- Y2Ge2O7 (Fd-3m, cubic), evaluated at temperature T = 300 K: ML-r2SCAN four-phonon percentage of the total scattering rate of heat-carrying phonons 6
- Hf2Zr6C5O4 (C2/m, monoclinic): ML-r2SCAN net spin moment 0.00 μB/atom